Surrogate-model predictions

Compound & Method & Remark & Work of separation [J/m²] \\
\hline
cubic C(111) with a tetragonal BaTe₂(100) overlayer & ML-r2SCAN+rVV10 & - & 1.7 \\
tetragonal NiF₂(100) with a hexagonal Mo₂GaC(101̄2) overlayer & ML-r2SCAN+rVV10 & this method failed a lab check: work of separation & 0.9 \\
α-CdP₂(100) with an orthorhombic SrCO₃(100) overlayer & ML-r2SCAN+rVV10 & - & 0.5 \\
YAlO₃(010) with an Ag(001) overlayer & ML-r2SCAN+rVV10 & this method failed a lab check: a work of adhesion's change between two substrates & 1.4 \\
1T'-MoTe₂(001) with a body-centered tetragonal In(110) overlayer & ML-r2SCAN+rVV10 & - & 0.6 \\
CaFe2O4-type SrIn₂O₄(100) with a rhombohedral KLaO₂(0001) overlayer & ML-r2SCAN+rVV10 & - & 1.2 \\
half-Heusler LiAlSi(100) with an orthorhombic Y₃Ge₅(001) overlayer & ML-r2SCAN+rVV10 & this method failed a lab check: work of separation & 2.1 \\
Pnma Ir2Si(100) on Fm-3m CoSi2(110) & ML-r2SCAN+rVV10 & - & 4.4 \\
Al(001) on Y2O3(110) (bixbyite structure) & ML-r2SCAN+rVV10 & this method failed a lab check: a work of adhesion's change between two substrates & 1.3 \\
tetragonal BaTiO₃(210) with a β′-TaRu(111) overlayer & ML-r2SCAN+rVV10 & this method failed a lab check: work of separation & 2.5 \\
cubic BaF₂(111) with a trigonal Sc₂C(0001) overlayer & ML-r2SCAN+rVV10 & this method failed a lab check: work of separation & 0.9 \\
β-Lu₂Si₂O₇(010) with a tetragonal Ta₂Se(001) overlayer & ML-r2SCAN+rVV10 & this method failed a lab check: work of separation & 0.4 \\
HfSiO₄(101) with a Pb(001) overlayer & ML-r2SCAN+rVV10 & this method failed a lab check: a work of adhesion's change between two substrates & 0.7 \\
orthorhombic PdSi(101) with a tetragonal TaP(001) overlayer & ML-r2SCAN+rVV10 & - & 4 \\
P6/mmm LaCu2(10-10) on Pm-3m LaCd(110) & ML-r2SCAN+rVV10 & - & 2.3 \\
trigonal SnS₂(0001) with a monoclinic CoGe(100) overlayer & ML-r2SCAN+rVV10 & this method failed a lab check: work of separation & 0.9 \\
rock-salt LaBi(100) with a cubic HfRu(100) overlayer & ML-r2SCAN+rVV10 & - & 3 \\
trigonal ZrSe₂(0001) with a cubic YPd₃(111) overlayer & ML-r2SCAN+rVV10 & this method failed a lab check: work of separation & 1.3 \\
BaWO₄(101) with a Na(110) overlayer & ML-r2SCAN+rVV10 & this method failed a lab check: a work of adhesion's change between two substrates & 0.5 \\
orthorhombic IrGe(011) with a MAX-phase Ti₂AlN(0001) overlayer & ML-r2SCAN+rVV10 & - & 4.4 \\
Fm-3m Ag(111) on Pm-3m ErMg(111) & ML-r2SCAN+rVV10 & - & 2.2 \\
chalcopyrite MgGeP₂(001) with an orthorhombic V₂B₃(010) overlayer & ML-r2SCAN+rVV10 & this method failed a lab check: work of separation & 3.6 \\
tetragonal HfO₂(100) with an orthorhombic YGe(001) overlayer & ML-r2SCAN+rVV10 & this method failed a lab check: work of separation & 1.8 \\
Cmce BaSiN2(010) on Fm-3m CaS(100) & ML-r2SCAN+rVV10 & - & 0.4 \\